Rough figures, taken from calculations and perturbed at random

Q: What does approximate HSE06 hybrid DFT give for the Zr-C pair (Zr_Hf–C_O) in hafnia in #29?
A: The binding energy (positive if they attract) (between neutral defects) is -0.04 eV.